Hf3PdPt2ZnIn2 [Amm2, no. 38]; ML-r2SCAN meta-GGA; bare plasma frequency ω_pl: 3.13 eV
Ce2AuP3 [Pnma, no. 62]; ML-r2SCAN meta-GGA; resistivity ρ at 300 K: 128 uOhm cm
junction between GaAs1−xSbx (x = 0.5) and CdxMg1−xS (x = 0.3125), coherently strained to (001)-oriented GaAs; ML-HSE06 + SOC (remark: this method failed a lab check); valence band offset E_v(GaAs0.5Sb0.5) − E_v(Cd0.3125Mg0.6875S): 2.54 eV
a-Ag0.68Se0.32; ML-r2SCAN with HSE06's shift (remark: a learned potential made the glass; this method failed a lab check); estimated band gap energy by the Tauc method: 1.26 eV
In15P64S [C2, no. 5]; ML-HSE06 hybrid DFT; estimated band gap: 0.00 eV
Ca4PtO6 [R-3c], neutral Pt vacancy, Pt-rich; ML-r2SCAN meta-GGA; E_form: 5.80 eV
V3Pd gate on HfSiO4, with 4.5 interfacial O atoms per nm²; ML-r2SCAN meta-GGA (remark: a learned potential made the glass); unrelaxed work of adhesion: 1.61 J m-2
CaAgBiS4 [P-1, no. 2]; ML-r2SCAN and r2SCAN+rVV10; ε(0): 23.4
P6/mmm TaB2(0001) on Fm-3m La(110); ML-r2SCAN+rVV10 (remark: this method failed a lab check); work of separation W_sep: 4.02 J m-2
RbAgMgSe2 [C2/m]; ML-r2SCAN+rVV10; hole effective mass m_h*: 1.01 mₑ
ZrO2(111) (baddeleyite type) with a Ti(0001) overlayer; ML-r2SCAN+rVV10 with HSE06 band edges; Schottky barrier height for electrons: 0.90 eV
amorphous aluminum silicon oxynitride (Si/(Al+Si) = 0.39, N/(N+O) = 0.49); ML-r2SCAN+rVV10 (remark: a learned potential made the glass); tensile modulus: 188 GPa